Estimates for ideal, clean interfaces

crystal	theory	remark	work of separation [J/m²]
Zr3Te(100) grown on LiPd(10-10)	ML-estimated r2SCAN+rVV10	-	3.2
Mg(0001) on Ta-ended TaN(10−11) (tungsten carbide structure)	ML-estimated r2SCAN+rVV10	this method has passed no lab check, and failed one on pairs that react	2.6
LaNi2(111) grown on rhombohedral Ga2O3(0001)	ML-estimated r2SCAN+rVV10	this method failed a lab check: work of separation	3.2
Zr5Te4(100) grown on Ir2Si(001)	ML-estimated r2SCAN+rVV10	-	1.7
P6/mmm VB2(10-12) on Pmmn Ag3Sn(001)	ML-estimated r2SCAN+rVV10	-	2.4
TbTe(100) grown on CoGa3(001)	ML-estimated r2SCAN+rVV10	-	1.6
V(110) grown on TaB(001)	ML-estimated r2SCAN+rVV10	-	5.2
VIr3(110) grown on La2GeI2(0001)	ML-estimated r2SCAN+rVV10	this method failed a lab check: work of separation	0.9
NbIr(101) grown on ScS(100)	ML-estimated r2SCAN+rVV10	-	2.1
NbC(100) grown on ZrTe3(001)	ML-estimated r2SCAN+rVV10	-	0.7
Fm-3m LaTe(100) on F-43m TbNiSb(100)	ML-estimated r2SCAN+rVV10	this method failed a lab check: work of separation	1.6
NiSi2(110) grown on HfSiO4(101)	ML-estimated r2SCAN+rVV10	this method failed a lab check: work of separation	0.9
P6/mmm ThIr5(10-10) on P-3m1 TiS2(0001)	ML-estimated r2SCAN+rVV10	this method failed a lab check: work of separation	2.4
Fm-3m Au(111) on I-42d SiO2(001)	ML-estimated r2SCAN+rVV10	this method failed a lab check: work of separation	1
MgSb2O6(100) grown on PbClF(001)	ML-estimated r2SCAN+rVV10	-	0.3
ZrIr3(111) grown on Rh(100)	ML-estimated r2SCAN+rVV10	-	5.2
hexagonal Co(0001) grown on Sc3InN(111)	ML-estimated r2SCAN+rVV10	-	3.8
Pnma GdAlO3(001) on P42/nmc HfO2(100)	ML-estimated r2SCAN+rVV10	-	2.2
monoclinic Al2O3(100) grown on TlBr(110)	ML-estimated r2SCAN+rVV10	-	0.5
P63/mmc Hf(0001) on P21/c Pb2O3(100)	ML-estimated r2SCAN+rVV10	this method failed a lab check: work of separation	4.4
LaMg2(111) grown on ZnO(10-10)	ML-estimated r2SCAN+rVV10	this method failed a lab check: work of separation	2.4
Fm-3m Ir(111) on R-3m GeSb2Te4(0001)	ML-estimated r2SCAN+rVV10	this method failed a lab check: work of separation	1.8
Sc(0001) on LiTaO3(11−20) (lithium niobate structure)	ML-estimated r2SCAN+rVV10	this method failed a lab check: a work of adhesion's change between two substrates	2.6
Fm-3m LaSb(100) on P-6m2 GaSe(0001)	ML-estimated r2SCAN+rVV10	this method failed a lab check: work of separation	0.3
LaCu2(0001) grown on ZnAl2O4(111)	ML-estimated r2SCAN+rVV10	this method failed a lab check: work of separation	3
Ta5B6(010) grown on Li3PO4(100)	ML-estimated r2SCAN+rVV10	this method failed a lab check: work of separation	0.8
Ag(110) grown on CuS2(110)	ML-estimated r2SCAN+rVV10	-	1.4
ZrGe(001) grown on hexagonal CdS(10-10)	ML-estimated r2SCAN+rVV10	this method failed a lab check: work of separation	1.1
Pb(111) on Ta2C(0001) (anti-CdI2 structure)	ML-estimated r2SCAN+rVV10	this method has passed no lab check, and failed one on pairs that react	2.7
LuPd(111) grown on Ge(100)	ML-estimated r2SCAN+rVV10	this method failed a lab check: work of separation	2.6
Pnma Ni2Si(101) on P4/mmm FePt(100)	ML-estimated r2SCAN+rVV10	-	4.4
CaTi2O4(001) grown on TaRu(110)	ML-estimated r2SCAN+rVV10	-	2.7